According to ML-HSE, the Mg_Cu defect in Cu₃TaTe₄ (No. 215) (remark: further charges may be stable) has a donor level (+1/0) above Ev of 1.2 eV.
At the ML-DD-RSH-CAM level, Ta on Na's site in NaTaO3 (R-3c) (remark: further charges may be stable) shows a donor level (+1/0) above Ev of 5.2 eV.
According to ML-r²SCAN with HSE06 band edges, Pb on Bi's site in Bi2Si2O7 (C2/m) (remark: further charges may be stable) has a donor level (+1/0) above Ev of 0.7 eV.
At the ML-HSE level, the As_Se defect in GeSe₂ (No. 122) (remark: further charges may be stable) shows a donor level (+1/0) above Ev of 0.4 eV.
According to ML-r²SCAN with HSE06 band edges, the N_Se defect in CaMnSe₂ (No. 115) (remark: further charges may be stable) has a donor level (+1/0) above Ev of 0.5 eV.
At the ML-r²SCAN with HSE06 band edges level, Tm on Mg's site in MgGa2SiAs4 (I-42m) (remark: further charges may be stable; 4f levels left out) shows a donor level (+1/0) above Ev of 1.6 eV.
At the ML-HSE level, the S_B defect in B₁₈H₁₆S₂ (No. 14) (remark: further charges may be stable) shows a donor level (+1/0) above Ev of 2.3 eV.
According to ML-DD-RSH-CAM, the Ta_O defect in CaO₄S (No. 63) (remark: further charges may be stable) has a donor level (+1/0) above Ev of 5.5 eV.
According to ML-r²SCAN+rVV10 with HSE06 band edges, the Al_Zn defect in MgSe₂Zn (No. 122) (remark: further charges may be stable) has a donor level (+1/0) above Ev of 3.0 eV.
According to ML-r²SCAN+rVV10 with HSE06 band edges, Sb on Ge's site in GeS2 (Fdd2) (remark: further charges may be stable) has a donor level (+1/0) above Ev of 1.7 eV.
According to ML-r²SCAN with HSE06 band edges, the V_S defect in MgMn₂S₃ (No. 9) (remark: further charges may be stable) has a donor level (+1/0) above Ev of 1.6 eV.
According to ML-r²SCAN with HSE06 band edges, the Ta_Ti defect in tetragonal Mg₂O₄Ti (remark: further charges may be stable) has a donor level (+1/0) above Ev of 4.3 eV.
According to ML-r²SCAN+rVV10 with HSE06 band edges, the Ni_W defect in SSeW (No. 164) (remark: further charges may be stable) has a donor level (+1/0) above Ev of 0.1 eV.
According to ML-r²SCAN with HSE06 band edges, the Oᵢ defect in Dy₂O₄Sr (No. 227) (remark: further charges may be stable; 4f levels left out) has a donor level (+1/0) above Ev of 0.6 eV.
According to ML-DD-RSH-CAM, the Hᵢ defect in CaO₅Ti₂ (No. 55) (remark: further charges may be stable) has a donor level (+1/0) above Ev of 4.4 eV.
According to ML-r²SCAN with HSE06 band edges, the Co_Hg defect in CoCuHg₂S₄ (No. 31) (remark: further charges may be stable) has a donor level (+1/0) above Ev of 0.2 eV.
According to ML-HSE, the La_Cd defect in Al₂CdPo₄ (No. 82) (remark: further charges may be stable) has a donor level (+1/0) above Ev of 1.3 eV.
At the ML-r²SCAN with HSE06 band edges level, F on S's site in Cu2CdSiTe2S2 (Fmm2) (remark: further charges may be stable) shows a donor level (+1/0) above Ev of 1.2 eV.
According to ML-HSE, the V_Al defect in AgAlSTe (No. 9) (remark: further charges may be stable) has a donor level (+1/0) above Ev of 0.6 eV.
At the ML-r²SCAN+rVV10 with HSE06 band edges level, the Auᵢ defect in Au₂LuS₄Sc (No. 26) (remark: further charges may be stable) shows a donor level (+1/0) above Ev of 1.9 eV.
According to ML-r²SCAN with HSE06 band edges, Si on Ga's site in Ga4AsP3 (P-43m) (remark: further charges may be stable) has a donor level (+1/0) above Ev of 2.0 eV.
According to ML-r²SCAN with HSE06 band edges, the Ni_Na defect in AlNa₅O₄ (No. 61) (remark: further charges may be stable) has a donor level (+1/0) above Ev of 2.9 eV.
At the ML-r²SCAN with HSE06 band edges level, the Cl_O defect in O₂TeY₂ (No. 139) (remark: further charges may be stable) shows a donor level (+1/0) above Ev of 1.5 eV.
According to ML-HSE, Al on Zn's site in YZn3N3 (P63/mmc) (remark: further charges may be stable) has a donor level (+1/0) above Ev of 1.8 eV.